Surrogate-model predictions

TiSi2(001) [Cmcm] grown on orthorhombic RbO(011) was studied in ML-predicted r2SCAN+rVV10 (remark: this method failed a lab check: work of separation), where its work of separation equals 0.4 J/m².

Within ML-predicted r2SCAN+rVV10, Pm-3m TiRu(110) on P4/nmm LaCuOSe(100) (remark: this method failed a lab check: work of separation) is found to have a work of separation of 2.2 J/m².

Im-3m Na(110) on Pnma LaLuO3(100) was studied in ML-predicted r2SCAN+rVV10 (remark: this method failed a lab check: work of separation), where its work of separation equals 0.7 J/m².

tetragonal FePt(101) grown on cubic Mg2Sn(110) was studied in ML-predicted r2SCAN+rVV10 (remark: this method failed a lab check: work of separation), where its work of separation equals 2.5 J/m².

TiSi2(001) [Cmcm] grown on hexagonal Ti2InN(0001) was studied in ML-predicted r2SCAN+rVV10, where its work of separation equals 4.3 J/m².

scheelite HfGeO4(112) grown on rhombohedral CuRhO2(10-14) was studied in ML-predicted r2SCAN+rVV10, where its work of separation equals 1.6 J/m².

Within ML-predicted r2SCAN+rVV10, Pnma Ni2Ge(101) on P63/mmc PdTe(0001) is found to have a work of separation of 2.4 J/m².

orthorhombic ZrSi(001) grown on monoclinic Cu2SiS3(010) was studied in ML-predicted r2SCAN+rVV10 (remark: this method failed a lab check: work of separation), where its work of separation equals 1.9 J/m².

Within ML-predicted r2SCAN+rVV10, monoclinic Ni5Ge3(110) grown on orthorhombic NiSi(011) is found to have a work of separation of 3.3 J/m².

cubic YZn(100) grown on orthorhombic Ca3VN3(100) was studied in ML-predicted r2SCAN+rVV10 (remark: this method failed a lab check: work of separation), where its work of separation equals 1.4 J/m².

Within ML-predicted r2SCAN+rVV10, Mg(0001) on a Pt-ended PtCoO2(0001) (delafossite structure) substrate (remark: this method has passed no lab check, and failed one on pairs that react) is found to have a work of separation of 4.4 J/m².

Pm-3m NdB6(111) on P63/mmc Zr(0001) was studied in ML-predicted r2SCAN+rVV10, where its work of separation equals 3.3 J/m².

Fm-3m Au(100) on R-3m Ba3P2O8(0001) was studied in ML-predicted r2SCAN+rVV10 (remark: this method failed a lab check: work of separation), where its work of separation equals 0.5 J/m².

Within ML-predicted r2SCAN+rVV10, P63/mmc NbSe2(0001) on Fm-3m PtSn2(110) is found to have a work of separation of 0.7 J/m².

Within ML-predicted r2SCAN+rVV10, hexagonal WC(10-11) grown on L12-ordered CuAu3(111) is found to have a work of separation of 3.2 J/m².

Within ML-predicted r2SCAN+rVV10, I4/m Nb5Se4(110) on Fm-3m LaSe(100) is found to have a work of separation of 1 J/m².